The following values are all machine-learning estimates of the named functional's results, rather than calculations or measurements. Some random noise has been added.

Note that the estimated r2SCAN bulk-to-interface transfer energy (dopant energy at the best interface site minus that in the semiconductor) for an interface between Ca and Si(001) containing interstitial Zn (remark: an idealized interface) is -1.7 eV.
In estimated HSE06, the defect-pair binding energy (all species neutral, positive for attraction) associated with anatase TiO2 with Te on the O sublattice sitting right next to the Zn_Ti substitutional defect is 2.57 eV.
For the defect binding energy (pair and separate parts all uncharged, positive means bound) of the first-neighbour pair formed by substitutional Ba on the Ga site and Ge on the Ga sublattice in GaSb, estimated HSE06 yields 1.47 eV.
The short answer is that the estimated r2SCAN+rVV10 relaxed work of separation (impurity left on the energetically preferred surface) for Pd(111) on monoclinic tungsten trioxide-type WO3(010) with Al at a coverage of 0.24 ML trapped beneath the film (remark: this method failed a lab check: a work of adhesion's change between two substrates) is 1.3 J/m².
Checked the estimated r2SCAN+rVV10 separation energy per unit area (after relaxation, impurity kept on the side that minimizes the energy) for the Ni(111)/KTaO3(110) (cubic perovskite structure) junction incorporating 3.3 H atoms per square nanometre (remark: this method failed a lab check: a work of adhesion's change between two substrates) and got 1.0 J/m2.
What does estimated r2SCAN+rVV10 give for the work of separation (relaxed separated slabs minus the joined interface, per unit area, with the impurity on its preferred side) of the Rh(111)/α-silicon nitride-type Si3N4(0001) interface with 0.44 ML of F (remark: this method failed its lab check)? 1.5 J/m2.
[estimated r2SCAN] The solute segregation energy (energy with the dopant at its preferred interface site less that with it in the semiconductor) for C on a host lattice site placed at the LaGe-on-Si(110) interface (remark: an idealized interface) is -1.3 eV.
The estimated r2SCAN+rVV10 prediction for the relaxed separation energy per unit area of the In(101)/CrB-type NbB(010) interface with O at a coverage of 1.25 ML (remark: this method has passed no lab check, and failed one on pairs that react) is 1.5 J/m2.
For an interstitial S atom in the first coordination shell of F on the O sublattice in polar orthorhombic HfO2, the pair stabilization energy (energy saved by combining two neutral defects into a neutral complex) at the estimated HSE06 level of theory is 3.5 eV.
Result for NbB(111) (CrB structure) covered first with a sheet density of 6.8e14 C atoms per cm² and then with Mo(110) (remark: not checked against measurements), estimated r2SCAN level, work of adhesion (energy per area to part the interface into relaxed surfaces, leaving the impurity where the energy is lower): 4.1 J/m2.
What does estimated r2SCAN give for the segregation energy (energy change on moving the dopant from inside the semiconductor to its most stable interface site) of one Ga atom in place of a host Si atom at the interface of Si3Ge(001) with an overlayer of amorphous Al2O3 (remark: an idealized interface; a learned potential made the glass)? about 0.1 eV.
Density functional theory with estimated r2SCAN puts the energy of segregation (dopant at the optimal interface site minus dopant in the semiconductor) for the Hf_i defect at the interface between Er and Si(111) (remark: an idealized interface) at -1.2 eV.
We consider a complex of an interstitial Al atom and the Ag_i defect at nearest-neighbour separation in Ge, for which the estimated HSE06 defect-pair binding energy (all species neutral, positive for attraction) is 0.9 eV.
For a system consisting of a pair of adjacent defects in Ge (Fd-3m) comprising one Zn atom in an interstitial position and the As_Ge substitutional defect, the estimated HSE06 association energy (energy released on pairing, with all species neutral) is 0.3 eV.
